However they are worded, all statements below give machine-learned estimates of the named method's results, not calculations or measurements. Some random noise has been added.

Using ML-r2SCAN, we find that the interfacial segregation energy for the fluorine interstitial at the junction of LaPd3 and Si(100) (remark: an idealized interface) is -1.56 eV.
For the dopant segregation energy (best interface site relative to the semiconductor interior, negative if the interface is preferred) for an interface between Pd5B2 and Si(100) containing one aluminum atom in an interstitial position (remark: an idealized interface), the ML-r2SCAN value is -3.4 eV.
Next is boron occupying one Ge site at the boundary between Ge(100) and a film of CaGe (CrB type) (remark: an idealized interface), where ML-r2SCAN puts the energy of segregation (dopant at the optimal interface site minus dopant in the semiconductor) at -0.41 eV.
Q: What is the ML-r2SCAN interface segregation energy (referenced to the dopant inside the semiconductor, negative if the best interface site attracts it) for the Hf5Si3/Ge(100) interface with nitrogen substituting for Ge (remark: an idealized interface)? A: -4.6 eV.
Modelling aluminum occupying one Si site at the interface of Si(100) with an overlayer of Cr3Si (remark: an idealized interface) with ML-r2SCAN, one finds that the segregation energy per atom (most stable interface position minus a position inside the semiconductor) is about -1.24 eV.
Entry for sulfur on a host lattice site at the Ge(111) face beneath a layer of In (remark: an idealized interface): ML-r2SCAN solute segregation energy (energy with the dopant at its preferred interface site less that with it in the semiconductor) = -1.9 eV.
ML-r2SCAN predicts the segregation energy (final minus initial energy as the dopant leaves the semiconductor interior for the best interface site) for bismuth on a host lattice site where Cd (hcp) meets Si(100) (remark: an idealized interface) to be -1.8 eV.
The entry for zirconium at an interstitial site at the buried interface of CoSi (FeSi type)-covered Si(110) (remark: an idealized interface) records the ML-r2SCAN interface segregation energy (referenced to the dopant inside the semiconductor, negative if the best interface site attracts it) as -3.40 eV.
As for the cobalt interstitial at the interface that Si(100) forms with V2C (relaxed from COD 1533881) (remark: an idealized interface), the segregation energy (final minus initial energy as the dopant leaves the semiconductor interior for the best interface site) with ML-r2SCAN comes out at about -2.4 eV.
Estimated segregation energy (final minus initial energy as the dopant leaves the semiconductor interior for the best interface site) for a single aluminum interstitial at the plane of contact between CuAl2 and Si(100) (remark: an idealized interface) (ML-r2SCAN): about -2.20 eV.
